A fitted model's guesses for materials that may not exist (not simulated directly).

When glassy Zr0.51Si0.27Al0.18Y0.04O1.89 is calculated with ML-r²SCAN (remark: a learned potential made the glass), the ε_s is 13.8.
We ran ML-r²SCAN on amorphous Al41Si40Sc19 oxynitride with 23% N (remark: a learned potential made the glass) and found that its energy of formation is -2.67 eV/atom.
When Ga3InY3SbSe12 (P21, #4) is calculated with ML-r2SCAN+rVV10, the effective mass of a hole (m*_h) is 2.24 m_0.
When glassy Se0.63Ge0.24Ga0.13 is calculated with ML-r2SCAN+D3 (remark: a learned potential made the glass), the estimated band gap excluding tail states is 1.66 eV.
We ran ML-r²SCAN on amorphous Si47Ca45Zr8 oxide (remark: a learned potential made the glass) and found that its ε_s is 9.4.
When ScNiZnIr (Pmmm) is calculated with ML-r²SCAN, the bulk modulus is 168 GPa.
When ZrVSi on O-terminated diamond(111) is calculated with ML-r²SCAN, the energy per unit interface area is -5.54 J/m2.
When the interface of In0.1875Al0.3125Ga0.5Sb with In0.6875Ga0.3125As, (001) orientation, at the in-plane lattice constant of AlSb is calculated with ML-HSE06+SOC (remark: this method failed a lab check), the valence band step from the second layer to the first layer is 0.30 eV.
We ran ML-r2SCAN+rVV10 on Rb2K4Te3S12 (P1, #1) and found that its electron band mass is 1.13 m_0.
We ran ML-r2SCAN+rVV10 on monolayer tungsten diselenide on an iridium ditelluride electrode and found that its W_ad (unrelaxed) is 0.32 J/m2.
When Th2MnS2O14Te2 (P-1, #2) is calculated with ML-r2SCAN+U, the effective mass of a hole (m*_h) is 19.4 m_0.
When Mn on Sn's site in SnO2 (P42/mnm) is calculated with ML-PBE0 (remark: further charges may be stable), the trap level E_t − E_v (0/−) is 2.64 eV.
We ran ML-r²SCAN on V2MgO6 (C2/m, #12) (remark: without LO-TO splitting) and found that its ω_max(Γ) is 969 cm^-1.
When glassy Te0.58S0.28Ge0.14 is calculated with ML-r2SCAN with HSE06's shift (remark: a learned potential made the glass; this method failed a lab check), the estimated Tauc gap energy E_T is 0.76 eV.
We ran ML-r2SCAN+rVV10 on glassy Si0.65La0.28Ca0.07O1.79 (remark: a learned potential made the glass) and found that its formation energy E_f is -3.26 eV/atom.
We ran ML-r2SCAN+rVV10 on glassy CH (atomic ratio C:H = 49:51, 1.626 g/cc) (remark: a learned potential made the glass) and found that its formation energy E_f is 0.06 eV/atom.